All results below come from a machine-learned surrogate that estimates what the named method would give; none is a calculation or measurement. Some random noise has been added.

The ML-predicted r²SCAN prediction for the work of separation (relaxed separated slabs minus the joined interface, per unit area, with the impurity on its preferred side) of La2SiO5(100) coated with Mo(110), with boron at an areal density of 10.5 nm^-2 at the boundary (remark: not checked against measurements) is about 1.20 J m-2.
The ML-predicted r²SCAN value of the relaxed work of separation (cost per unit area of detaching the film, with the impurity on the more favourable face) for Al(111) in contact with YB6(111) across an interface containing chlorine at 9.2 atoms per nm² (remark: not checked against measurements) is 0.2 J m-2.
As for the Cu(001)/Ti-ended TiB2(0001) junction incorporating 3/4 ML of nitrogen (remark: this method has passed no lab check, and failed one on pairs that react), the interfacial work of separation (both surfaces relaxed, impurity retained by the one that binds it more strongly) with ML-predicted r²SCAN+rVV10 comes out at about 2.9 J m-2.
For the impurity-modified work of separation for the Ga(010)-on-MgF2(110) interface carrying zirconium at an areal density of 10.1 nm^-2 (remark: not checked against measurements), the ML-predicted r²SCAN value is 0.5 J m-2.
Going by ML-predicted r²SCAN, the relaxed separation work for rutile-type TiO2(110) covered first with 1.4e15 oxygen atoms per square centimetre and then with Al(001) (remark: not checked against measurements) should be 2.3 J m-2.
If ML-predicted r²SCAN is used for the Pb(111)/NaCl(110) junction incorporating 10.0 atoms/nm² of chromium (remark: not checked against measurements), the resulting relaxed work of separation (impurity left on the energetically preferred surface) is 0.3 J m-2.
The ML-predicted r²SCAN value of the work of separation (relaxed separated slabs minus the joined interface, per unit area, with the impurity on its preferred side) for a film of Ru(0001) on YVO4(100) with 5.6e14 atoms/cm² of nitrogen at the interface (remark: not checked against measurements) is 0.4 J m-2.
